Machine-learning estimates, not calculations

Lu on Hf's site next to interstitial F in HfO2 in Pca21 was studied in estimated DFT-HSE06 (remark: shallow levels aren't counted), where its transition level above valence band (+1/0) equals 0.7 eV.